| Compound | Functional | Remark | Result |
|---|---|---|---|
| SrSn0.25Ti0.75O3/KTaO3 on KTaO3(001) | an ML model of a dielectric-dependent hybrid + spin-orbit coupling | this method failed a lab check | electron barrier from SrSn₀.₂₅Ti₀.₇₅O₃ into KTaO₃ -0.12 eV |
| SrGeO3/NaSbO3 on SrTiO3(001) | an ML model of a dielectric-dependent hybrid + spin-orbit coupling | this method failed a lab check | electron barrier from SrGeO₃ into NaSbO₃ 0.26 eV |
| KNbO₃/CaTiO₃ (substrate: YScO₃(001)) | an ML model of a dielectric-dependent hybrid + spin-orbit coupling | this method failed a lab check | electron barrier from KNbO₃ into CaTiO₃ 0.83 eV |
| PbHfO₃/Ba₀.₅Sr₀.₅Zr₀.₂₅Hf₀.₇₅O₃ (substrate: PbSnO₃(001)) | an ML model of a dielectric-dependent hybrid + spin-orbit coupling | this method failed a lab check | electron barrier from PbHfO₃ into Ba₀.₅Sr₀.₅Zr₀.₂₅Hf₀.₇₅O₃ 1.22 eV |
| PbZrₓTi₁₋ₓO₃ (x = 0.25)/KTaₓNb₁₋ₓO₃ (x = 0.75) (substrate: SrZr₀.₅Sn₀.₅O₃(001)) | an ML model of a dielectric-dependent hybrid + spin-orbit coupling | this method failed a lab check | electron barrier from PbZr₀.₂₅Ti₀.₇₅O₃ into KTa₀.₇₅Nb₀.₂₅O₃ 0.03 eV |
| KTaO₃/SrSnₓTi₁₋ₓO₃ (x = 0.25) (substrate: AgNbO₃(001)) | an ML model of a dielectric-dependent hybrid + spin-orbit coupling | this method failed a lab check | electron barrier from KTaO₃ into SrSn₀.₂₅Ti₀.₇₅O₃ 0.17 eV |
| β-Al₁.₅In₀.₂₅Ga₀.₂₅O₃/β-Al₀.₂₅In₀.₂₅Ga₁.₅O₃ (substrate: β-Al₁.₂₅In₀.₂₅Ga₀.₅O₃(2̄01)) | an ML model of a dielectric-dependent hybrid + spin-orbit coupling | this method failed a lab check | electron barrier from β-Al₁.₅In₀.₂₅Ga₀.₂₅O₃ into β-Al₀.₂₅In₀.₂₅Ga₁.₅O₃ -0.89 eV |
| β-Al₀.₅In₀.₂₅Ga₁.₂₅O₃/β-AlₓIn₁₋ₓGaO₃ (x = 0.75) (substrate: β-AlGaO₃(2̄01)) | an ML model of a dielectric-dependent hybrid + spin-orbit coupling | this method failed a lab check | electron barrier from β-Al₀.₅In₀.₂₅Ga₁.₂₅O₃ into β-Al₀.₇₅In₀.₂₅GaO₃ 0.26 eV |